A fitted model's guesses for known or invented materials

Calculations on the FeGe/Si (110) metal-semiconductor junction, with segregated Sn with ML-DFT (r2SCAN) yield an interface energy of 1.30 J/m².

Calculations on Na₂BeGeSe₄ (I4̄) with ML-DFT (r2SCAN) yield a mean lattice thermal conductivity with one isotope of each element at 300 K by the Boltzmann equation in r2SCAN of 0.96 W/(m K).

With ML-HSE06 + spin-orbit coupling, we obtain for the interface of In₀.₂₅Ga₀.₇₅As₀.₃₁₂₅Sb₀.₆₈₇₅ with Al₀.₅₆₂₅Ga₀.₄₃₇₅As₀.₅Sb₀.₅, (110) orientation, at the in-plane lattice constant of InP (remark: this method failed a lab check) an electron barrier from the first layer into the second of 0.43 eV.

Calculations on Ti2AlB9PtRh2 (Cmmm) with ML-DFT (r2SCAN) yield a plasma frequency of 3.30 eV.

Calculations on Tl₂Au₂Si₂Se₆ (C2/m) with ML-r²SCAN+rVV10 yield a mean electron mass of 0.36 m_e.

With ML-r²SCAN+rVV10, we obtain for a (101̄4) slab of CsInO₂ (R3̄m) an ionization energy of 3.72 eV.

With ML-r²SCAN with HSE06 band edges, we obtain for a V(O) center in Lu₂Ge₄O₁₁ (C2/c) (at the defect's most favorable μ limit) (remark: further charges may be stable) a formation energy with Fermi level in mid gap of 0.52 eV.

With ML-DFT (r2SCAN), we obtain for the YNi/AlN (0001) metal-semiconductor junction an interface energy of 1.34 J/m².

With ML-DFT (r2SCAN), we obtain for a (0 1 1) slab of CoSb₃ (Pnnm) an adsorption energy of Cl by r2SCAN of -0.77 eV.

Calculations on La₂Al₂SnSeS₃ (P1̄) with ML-r²SCAN+rVV10 yield a mean lattice thermal conductivity with one isotope of each element at 300 K by the Boltzmann equation in r2SCAN of 2.62 W/(m K).

With ML-r²SCAN+rVV10, we obtain for a (1 1 2̄) slab of Y₂MgTe₄ (C2/m) an ionization energy of 5.38 eV.

Calculations on P on Ca's site in SrCa2(AsO4)2 (P21/c) (in the growth that favours it most) with ML-r²SCAN with HSE06 band edges (remark: further charges may be stable) yield a formation energy with Fermi level in mid gap of 2.22 eV.

Calculations on the Ru host with Sr solute at T = 750 K with ML-DFT (r2SCAN) yield a free energy of segregation to grain boundaries of -1.65 eV.

With ML-r²SCAN+rVV10, we obtain for the Ca–K antisite pair in K₁₄Ca₃As₂F₃₀ (Pm) (charge: 0) an energy to exchange two nearby atoms of -0.17 eV.

With ML-DFT (r2SCAN), we obtain for GdWN₃ (P2₁/m) an estimated band gap of 1.66 eV.

With ML-r²SCAN+rVV10 with HSE06 band edges, we obtain for Pm-3m SrZrO3(100) on I41/a HfGeO4(001) a valence offset (film less substrate) of 1.33 eV.